A fitted model's guesses for possibly hypothetical materials (not simulated directly):

Within ML-HSE06, interstitial Hf in HfGeO4 (P21/c) (remark: further charges may be stable) is found to have an ε(0/+1) − E_v of 4.28 eV.